Estimates, from a fitted model

For each compound: ML-estimated band-gap energy [eV]; ML-estimated melting point T_m [K]; ML-estimated Debye temperature θ_D [K]; ML-estimated average atomic volume [Å³ per atom]; ML-estimated Vickers hardness H_V [gigapascals]
Nd4GaSbSe9 is 1.5, 1400, 226, 25.6, 3.2
Zr0.95Ge0.05O2 is 5.4, 2500, 572, 11.36, 11
Mn2S7 (P212121) is 2.0, 890, 311, 20.4, 3.1
In0.08Ga0.92As is 1.3, 1300, 330, 23.0, 6.2
Ba6Bi2O17Zr4 is 3.4, 2200, 401, 15.75, 6.9
TlSeCl3O8 is 4.1, 370, 164, 17.97, 1.3
RbIn0.46Zn0.54Se2 is 2.5, 1200, 173, 30.6, 1.2
FeH4S0.4Cl2O1.6 is 3.3, 550, 301, 13.11, 1.5
Se2Sb is 1.2, 830, 172, 26.8, 0.9
Li0.14Na0.86AsSe2 is 1.7, 690, 188, 25.2, 0.8
As3Ru1.95Rh0.05 is 0.65, 1500, 396, 16.17, 9
S1.881RuO0.019 is 1.4, 1900, 544, 14.61, 18
EuErGaP3 is 0.9, 1600, 287, 22.3, 5.4
Ca3Nb2O8 is 4.6, 2000, 473, 13.20, 6.0
In0.1Ga0.9P is 2.2, 1500, 420, 20.8, 8
SrGa2SiSe6 is 2.8, 1200, 227, 25.3, 4.2
TlSbSeS is 1.3, 750, 146, 27.4, 0.36
SiPdSe3 is 1.6, 1000, 182, 23.7, 1.8
ScAgSe2 is 1.3, 1400, 216, 22.1, 1.4
SrScCuSe3 is 1.7, 1500, 251, 22.6, 2.4
KTl(WO4)2 is 3.3, 1100, 232, 14.50, 3.6
Sc0.98Mg0.02N is 1.2, 3200, 837, 11.28, 22
SiTeSe4 is 1.4, 730, 175, 27.7, 1.3
Al6Pt6S2O25 is 2.7, 1500, 451, 11.61, 11
MnGaIrSe4 is 1.4, 1300, 209, 22.4, 3.0
tetragonal Na2ZnSnS4 is 2.7, 1100, 219, 24.3, 1.6
Fe1.9Pb0.1O3 is 2.1, 1700, 538, 10.41, 8
InCuSO is 1.5, 1300, 272, 15.61, 2.8
Ca2TiWO6 is 0.74, 2200, 533, 11.49, 10
Li0.1Bi0.9MnO5As is 2.8, 1300, 318, 13.83, 3.7
manganese tribromide (MnBr3) is 1.8, 680, 151, 27.7, 1.0
RbCu2TeS6 is 1.8, 770, 226, 23.5, 2.2